Estimates, from a fitted model

ML-estimated highest zone-centre phonon frequency [wavenumbers]:
Ba3PClO5 1100
ZnMo3Pt2 270
GaAg(PS3)2 590
Na2CuSeO5 900
K4EuI6 (space group R-3c) 140
Zr0.995SiN0.005 (space group F-43m) 420
TiFeBi0.94Sm0.06PbO6 710
Ag2WO3 740
Cs3NaIr2S6 410
CuSnO3 (copper(II) stannate) 710
HgH 1000
Cr2O8Zr 1000
Ag0.65Tb0.45Cl1.88H0.12 480
Al2S3Au4 440
Gd3B6S8 850
YFe3(SbTe3)4 210
SiCr3.68Al0.32S8 530
Pr(NbSe3)3 290
NaH3(IrO3)2 1900
Rb3VO8 900
HoAl2F8 720
PrFe2O5 730
K2CoO2 (space group Ibam) 590
Ba3CsSi23 470
Ca(YS2)2 340
CsCu2N5O2 1800
Sr2Fe0.18Ni0.82TeO6 760
SrB2 760
Er2CuB4Se10 670
K4FeF7 490
AlMgCr 350
La0.9Ce0.1Fe4P12 500